Task: estimate the ML-r2SCAN+rVV10 result for BaIr2F12 in P-1.
Answer: heat of formation -2.26 eV/atom

Q: What does ML-LDA give for SrRh6SbBi3 in P-6m2?
A: The heat of formation is -0.33 eV/atom.